Output of a DFT surrogate for possibly hypothetical materials (not simulated directly)

formula, symmetry, theory, RPBE Ead(CO) [eV]
(105) TaIn5Si4 surface, P4/mmm, ML-RPBE, -1.0